Predictions of a model fitted to DFT for materials that may not exist (not first-principles results).

ML-r2SCAN run on orthorhombic Ga10La3Y (space group Pmmm) finished: reflectance (550 nm) = 51.6 %
ML-r2SCAN+rVV10 shifted to the HSE06 gap run on Sr5CaSe6 (space group C2/m) finished: onset of direct absorption at 10 per μm = 3.80 eV